Machine-learning estimates for known or invented materials (not first-principles results)

With ML-r2SCAN shifted to the HSE06 gap, we obtain for ScHTe (space group F-43m, cubic) an ideal solar cell efficiency for a 0.5 μm thick absorber with direct absorption only of 20.5 %.
With ML-r2SCAN, we obtain for Au3Pd4Mg2 (space group C2/m, monoclinic) an interband ε2 at 0.75 eV of 36.5.
With ML-r2SCAN, we obtain for the point defect V_Ca^0 in dicalcium stannate (space group P21/c, monoclinic) (Ca-rich conditions) a Δμ_tot of 0.28 Bohr magnetons.
Calculations on Ca6RaO12 (space group P63mc, hexagonal) with ML-r2SCAN yield an E_coh of 4.85 eV atom⁻¹.
With ML-r2SCAN+U+rVV10 shifted to the HSE06 gap, we obtain for IrGaBr6 (space group P-31c, trigonal) a RI at 589 nm (polarization ⊥ c) of 2.31.
Calculations on Al2ScTi8 (space group Immm, orthorhombic) with ML-r2SCAN yield a stiffness coefficient c11 of 166 GPa.
With ML-r2SCAN, we obtain for Eu2LaSb2As (space group Immm, orthorhombic) a total density of states (TDOS) at EF of 0.79 per eV per atom.
Calculations on a CdS0.75Te0.25/AlP0.75Sb0.25 heterostructure (substrate: InP(001)) with ML-HSE06 + spin-orbit coupling yield an estimated band gap Eg of the first layer of 1.35 eV.
Calculations on CuY8S4Se3 (space group R-3m, rhombohedral) with ML-r2SCAN+rVV10 yield a lowest Drude plasma frequency of 2.70 eV.
Calculations on CuV7Ti18ZrO45 (space group P212121, orthorhombic) with ML-r2SCAN+U yield a splitting between the top valence band and the next same-spin band of 0.005 eV.
With ML-r2SCAN + spin-orbit coupling, we obtain for Rb2LiIrCl6 (space group P-3m1) a spin-splitting parameter α of the conduction band of 0.0000 eV Å.
Calculations on Ru4Fe3Al3O15 (space group P21, monoclinic) with ML-r2SCAN yield an estimated slope of Eg versus the natural logarithm of volume of 0.69 eV.